Throughout this document, values are a machine-learned model's estimates of what the named functional would produce, not calculations or measurements. Some random noise has been added.

We report the ML-HSE06 pairwise binding energy for an interstitial Pd atom and the Se-on-As substitution side by side in InGaAs2 (remark: all defects neutral) as 0.6 eV.
Going by ML-r2SCAN, the best-site segregation energy (interface minus semiconductor interior) for the B interstitial at the plane of contact between HfB2 (AlB2 type) and Si(001) (remark: an idealized interface) should be -4.0 eV.
The entry for the nearest-neighbour pair of Br substituting for S and a single C atom replacing Zn in ZnS (F-43m) records the ML-HSE06 binding energy (separated minus paired, all defects neutral) as about 1.4 eV.
The entry for a single Nb interstitial at the interface that Ge(111) forms with ZrSi2 (remark: an idealized interface) records the ML-r2SCAN interfacial dopant segregation energy as about -2.6 eV.
[ML-HSE06] The neutral-state binding energy for the Si-on-Hf substitution and one Na atom in an interstitial position on neighbouring sites in HfO2 (P21/c) is 1.9 eV.
The predicted relaxed adhesion energy (work per area to split the interface, minimized over which surface keeps the impurity) for the Cd(0001)/Ti2N(110) (anti-rutile structure) interface after the addition of an amount of H equivalent to 1.43 ML (remark: not checked against measurements), using ML-r2SCAN, is 0.64 J/m2.
According to ML-HSE06, the defect-defect binding energy for AlN containing one S atom in an interstitial position and substitutional C on the N site as nearest neighbours (remark: all defects neutral) equals 1.9 eV.
This section concerns substitutional N on the Mo site next to the Ag adatom in monolayer MoTe2, whose defect-pair binding energy (all species neutral, positive for attraction) in ML-HSE06 is about 2.77 eV.
For the impurity-modified work of separation of Re(0001) deposited over 1/2 ML of O on tugarinovite-type MoO2(010) (remark: this method has passed no lab check, and failed one on pairs that react), ML-r2SCAN+rVV10 yields 1.30 J/m².
If you need the binding energy for Sn at a site normally held by Zn directly beside the F interstitial in ZnS (F-43m) (remark: all defects neutral), ML-HSE06 gives about 3.59 eV.
Checked the ML-r2SCAN+rVV10 relaxed separation work (lower of the values for leaving the impurity on the film or on the substrate) for Sb(0001) in contact with Re-ended ReB2(0001) (rhenium diboride structure) across an interface containing 9.5 atoms of Al per square nanometre (remark: this method has passed no lab check, and failed one on pairs that react) and got 1.2 J/m2.
The short answer is that the ML-r2SCAN relaxed work of separation for the Au(111)/B-ended CuAl2-type W2B(001) stack with 7.6e14 atoms/cm² of C between the layers (remark: not checked against measurements) is 0.8 J/m².
